Surrogate-model predictions

Crystal; Symmetry; Case; Theory; Remark; Result
SiC; F-43m; Bi migration by the vacancy mechanism, 3C, on C's site, paired with a vacancy of C, charge -1; ML-estimated DFT-r2SCAN; -; migration barrier 5.22 eV
m-HfO₂; -; Li_{Hf}-S_{O} complex; ML-estimated DFT-HSE06; shallow levels aren't counted; transition level above valence band (-1/-3) 3.04 eV